Machine-learning estimates for real and hypothetical materials

Formula; Symmetry; Theory; Result
KPd2Pb2; C2/m; ML-r2SCAN meta-GGA; plasma frequency 4.00 eV
LaZnAl3; I4mm; ML-r2SCAN meta-GGA; plasma energy in r2SCAN 3.53 eV
Y2Ir3Ga; P63/mmc, no. 194; ML-r2SCAN meta-GGA; plasma frequency 2.96 eV
Mg3TiAu4; Pmmm, no. 47; ML-r2SCAN meta-GGA; plasma frequency 4.85 eV
Sr2Pd4GeSb3; P-4m2, no. 115; ML-r2SCAN meta-GGA; plasma frequency 4.52 eV
AuNbS2; P-6m2, no. 187; ML-r2SCAN meta-GGA; plasma frequency 0.63 eV
Zr4Al4AgPdPt2; Pmmm; ML-r2SCAN meta-GGA; plasma frequency 3.09 eV
La6Sb3Te2Se; C2/m; ML-r²SCAN+rVV10; plasma frequency 3.35 eV